Predictions of a model fitted to DFT for known or invented materials (not calculations).

ML-r2SCAN gives tetragonal K$_3$Sb$_4$O$_{10}$(AsO$_3$) (space group I4$_1$/a) an estimated smallest direct band-gap energy E$_g$,dir of 2.47 eV.

ML-HSE06 predicts that monoclinic LiVPbWO$_7$ (space group Cc) has an estimated smallest direct band-gap energy E$_g$,dir of 3.87 eV.